Estimates, from a fitted model

For each compound: ML-estimated total thermal conductivity [W/(m K)]; ML-estimated polycrystalline bulk modulus [GPa]; ML-estimated temperature of fusion [K]
SrSnAg2S4 0.63 40.4 1200
MgSnAs2 5.6 54 1100
Ce3ZrTi3O14 3.19 161 2000
Nd2Zr2Ni2N4O19 1.84 86 1200
ZrNiO 10.9 178 1900
GaAgHgTe3 [Cm] 0.66 41.0 950
Ag3TiHO4 0.96 70 940
Mg1.5Ni0.5SiO4 4.75 157 2000
Mo3.4Cr0.6C2.68 [R-3m] 17.5 313 2300
CaBPF10 1.57 22.2 480
Zr0.1Hf0.9C0.96 32.1 240 3900
Cd(GdTe2)2 [Pnma] 1.05 42.1 1400
Fe2SeO 3.95 64 1400
MgSnSbAs3 1.47 44.0 850
GaZnBi 7.1 43.4 560
CuCr0.5Sn1.5S4 [Fd-3m] 1.15 74 1200
LiSrF3 [Pm-3m] 3.60 79 1200
Ca2B3C2N7 7.8 90 1400
Yb2Gd2Tm2Si6O21 3.91 149 2100
Li0.91Ag0.09InS2 2.71 45.2 1300
HoBa4B3O10 1.54 76 1800
Zr2CoO4 3.44 168 2100
MgPdO3 10.4 169 1600
TlGdS2 1.16 46.8 1600
ZrCdRh 11.9 123 1500
Sr0.28Cd0.72F2 [Fm-3m] 1.79 83 1400
Fe8NiO13 8.2 206 1700
Bi1.85Ga0.15Se3 0.66 40.8 970
Co0.4Al2.6O4 7.8 225 2100
Li0.5Na0.5H2N [I-4] 2.54 20.4 560
Li5Ni3 55 47.7 760
KAg2I3 0.187 13.1 630